Provenance: each value below was estimated by a machine-learned model emulating the named method, and none was calculated or measured. Some random noise has been added.

The ML-r2SCAN functional places the segregation energy per dopant atom for an interstitial Al atom at the boundary between Si(110) and a film of Sr5Ge3 (remark: an idealized interface) at -2.3 eV.
Within ML-r2SCAN, the segregation energy (final minus initial energy as the dopant leaves the semiconductor interior for the best interface site) for an extra O atom between lattice sites at the amorphous In0.9P0.1O1.6/Si(001) interface (remark: an idealized interface; a learned potential made the glass) comes to -1.07 eV.
When the Cr (bcc)/Si(001) heterointerface hosting Cr at an interstitial site (remark: an idealized interface) is treated with ML-r2SCAN, the segregation energy (energy change on moving the dopant from inside the semiconductor to its most stable interface site) is about -2.1 eV.
Here the interface segregation energy (referenced to the dopant inside the semiconductor, negative if the best interface site attracts it) for the amorphous Ta0.6Si0.4O2.3/Si(001) heterointerface hosting the Cr interstitial (remark: an idealized interface; a learned potential made the glass) is given by ML-r2SCAN as 0.3 eV.
Evaluating the segregation energy (dopant energy at the best interface site minus that inside the semiconductor) for the Pt_i defect at the interface of ZrC on Si(110) (remark: an idealized interface) with ML-r2SCAN gives -3.52 eV.
ML-r2SCAN puts the best-site segregation energy for the Sn_Ge substitutional defect where CaGe meets Ge(110) (remark: an idealized interface) at -0.3 eV.
[ML-r2SCAN] The segregation energy (best interface site versus semiconductor bulk, negative values favour pile-up) for the Pt interstitial sitting between the YGe film and the Si(110) surface (remark: an idealized interface) is -2.88 eV.
ML-r2SCAN dopant segregation energy (positive if the dopant prefers the semiconductor interior to every interface site) for substitutional Si in the interfacial region of Gd3Si5/Ge(111) (remark: an idealized interface): -0.17 eV.
For the segregation energy of an interface between Rh2Sb and Si(110) containing one Ti atom in an interstitial position (remark: an idealized interface), ML-r2SCAN yields about -2.71 eV.
The predicted dopant segregation energy (positive if the dopant prefers the semiconductor interior to every interface site) for B on a host lattice site at the interface of VGe2 (CrSi2 type) on Si(110) (remark: an idealized interface), using ML-r2SCAN, is about -1.5 eV.
Property: segregation energy (minimum dopant energy over interface sites minus its energy within the semiconductor); system: substitutional Ga on the Si site located at the Si(001)/NiGe (MnP type) boundary (remark: an idealized interface); ML-r2SCAN value: -0.90 eV.
The value we adopt for the ML-r2SCAN dopant segregation energy (best interface site relative to the semiconductor interior, negative if the interface is preferred) of Zn at an interstitial site at the interface of Ge(111) with an overlayer of Pt3Si (remark: an idealized interface) is -2.69 eV.
Property: interfacial segregation energy (energy at the preferred interface site, taking the semiconductor interior as zero); system: the Al-on-Si substitution at the plane of contact between V3Sn and Si(110) (remark: an idealized interface); ML-r2SCAN value: about -1.47 eV.
Result for the C-on-Si substitution at the interface between ZrGe and Si(111) (remark: an idealized interface), ML-r2SCAN level, segregation energy (dopant energy at the best interface site minus that inside the semiconductor): -2.0 eV.
The interfacial segregation energy that ML-r2SCAN assigns to one Nb atom in an interstitial position located at the Si(111)/PdGa boundary (remark: an idealized interface) is -2.1 eV.
Evaluating the solute segregation energy (energy with the dopant at its preferred interface site less that with it in the semiconductor) for Na at an interstitial site at the junction of VPt2 and Si(110) (remark: an idealized interface) with ML-r2SCAN gives -2.73 eV.
For one Zn atom in an interstitial position at the Pt3Si/Ge(111) interface (remark: an idealized interface), the segregation energy (dopant energy at the best interface site minus that inside the semiconductor) at the ML-r2SCAN level of theory is -2.3 eV.
